Approximate values from a learned model for materials that may not exist (not simulated directly)

| Formula | Method | Remark | Predicted Tauc optical gap [eV] |
|---|---|---|---|
| amorphous 66HfO₂-29MgO-5TiO₂ (mol%) | ML-r2SCAN with HSE06's shift | a learned potential made the glass; this method failed a lab check | 4.6 |